A fitted model's guesses (not first-principles results).

YAu₂ (space group I4/mmm), neutral Y vacancy defect, Y-rich regime by ML-DFT-r2SCAN → change in total magnetization 0.00 μ_B